# Estimates from a network trained on simulations for real and hypothetical materials (not first-principles results)

With ML-DFT-r2SCAN, we obtain for RhNbO4 (rhodium niobium oxide) [I4_1md] (remark: without LO-TO splitting) a maximum zone-center phonon frequency (no LO-TO splitting) of 817 cm⁻¹.
With ML-DFT-r2SCAN, we obtain for the Sr-Ca-Cu-Ir compound Sr18Ca12Cu5Ir5 [Imma] (remark: without LO-TO splitting) a maximum zone-center phonon frequency (no LO-TO splitting) of 203 cm⁻¹.
Calculations on PbCu2CaHg2O6 [P4/mmm] with ML-DFT-r2SCAN (remark: without LO-TO splitting) yield a maximum zone-center phonon frequency (no LO-TO splitting) of 654 cm⁻¹.
Calculations on NiIrF6 (nickel iridium fluoride) [P-31c] with ML-r2SCAN+U (remark: without LO-TO splitting) yield a maximum zone-center phonon frequency (no LO-TO splitting) of 635 cm⁻¹.
With ML-r2SCAN+U, we obtain for AgAlNbP2O8 [P2_1/c] (remark: without LO-TO splitting) a maximum zone-center phonon frequency (no LO-TO splitting) of 1192 cm⁻¹.
With ML-DFT-r2SCAN, we obtain for Mn3CrO6 (manganese chromium oxide) [R-3] (remark: without LO-TO splitting) a maximum zone-center phonon frequency (no LO-TO splitting) of 658 cm⁻¹.
With ML-r2SCAN+U, we obtain for LiNa7Co2O6 (lithium sodium cobalt oxide) [C2/m] (remark: without LO-TO splitting) a maximum zone-center phonon frequency (no LO-TO splitting) of 680 cm⁻¹.
With ML-DFT-r2SCAN, we obtain for ScAl3Mo11N18 (scandium aluminum molybdenum nitride) [C2] (remark: without LO-TO splitting) a maximum zone-center phonon frequency (no LO-TO splitting) of 759 cm⁻¹.
Calculations on LiMo3O16P3 [P-1] with ML-r2SCAN+U (remark: without LO-TO splitting) yield a maximum zone-center phonon frequency (no LO-TO splitting) of 1186 cm⁻¹.
With ML-r2SCAN+rVV10, we obtain for SnCuGeP2Se [P3m1] (remark: without LO-TO splitting) a maximum zone-center phonon frequency (no LO-TO splitting) of 369 cm⁻¹.
Calculations on BaTa2O6 [Pbam] with ML-r2SCANh (remark: without LO-TO splitting) yield a maximum zone-center phonon frequency (no LO-TO splitting) of 893 cm⁻¹.
Calculations on Mg8Ag6SnO4F6 [P-1] with ML-r2SCAN+rVV10 (remark: without LO-TO splitting) yield a maximum zone-center phonon frequency (no LO-TO splitting) of 561 cm⁻¹.
With ML-r2SCAN+rVV10, we obtain for lorandite (TlAsS2) (remark: without LO-TO splitting) a maximum zone-center phonon frequency (no LO-TO splitting) of 380 cm⁻¹.
With ML-r2SCAN+rVV10, we obtain for Sr3InP3 [Cmce] (remark: without LO-TO splitting) a maximum zone-center phonon frequency (no LO-TO splitting) of 318 cm⁻¹.
Calculations on Sr2MgTiSe5 [Cmc21] with ML-r2SCAN+rVV10 (remark: without LO-TO splitting) yield a maximum zone-center phonon frequency (no LO-TO splitting) of 347 cm⁻¹.
Calculations on BaSe2 (barium selenide) [I4/mmm] with ML-DFT-r2SCAN (remark: without LO-TO splitting) yield a maximum zone-center phonon frequency (no LO-TO splitting) of 231 cm⁻¹.